| crystal | space group | case | functional | remark | result |
|---|---|---|---|---|---|
| Mg2Y/SiGe(100) metal-semiconductor junction | - | - | ML-DFT-r2SCAN | - | interfacial energy -0.64 J m-2 |
| largely disordered IrPb/amorphous Al2O3 stack, interfacial oxygen 2 nm⁻² | - | - | ML-DFT-r2SCAN | a learned potential made the glass; this method failed a lab check | effective metal work function 4.53 eV |
| B14H14O4 | P21 | - | ML-r²SCAN+rVV10 | - | E_f -0.42 eV per atom |
| InCe2Na3S6 | C2/m | (100) slab | ML-DFT-r2SCAN | - | ionization energy 3.42 eV |
| WO3(−101) (monoclinic tungsten trioxide type)/CuZn(110) interface | - | - | ML-r²SCAN+rVV10 with HSE06 band edges | - | Schottky barrier height for electrons 0.02 eV |
| Mg4Ti5Ga6Au10 | C2/c | - | ML-DFT-r2SCAN | - | bare plasma frequency ωpl 2.25 eV |
| Ba0.5Ca0.5Zr0.25Sn0.75O3–SrHfxSn1−xO3 (x = 0.75) heterointerface, (001) orientation, at the in-plane lattice constant of PbZr0.5Ti0.5O3 | - | - | an ML model of a dielectric-dependent hybrid+SOC | this method failed a lab check | conduction-band edge of SrHf0.75Sn0.25O3 above that of Ba0.5Ca0.5Zr0.25Sn0.75O3 1.63 eV |
| Ga2Mn5Se8 | Cmmm | - | ML-DFT-r2SCAN | - | E_f -0.82 eV per atom |